Estimates, from a fitted model

ML-estimated elastic constant C13 [gigapascals]:
F0.3H0.7B2 = 21.6
Ho0.9Er0.1 = 23.3
MgBrF [P4/nmm] = 19.4
Cl1.98F0.02 = 4.20
La1.8Sr0.2CuO4 = 99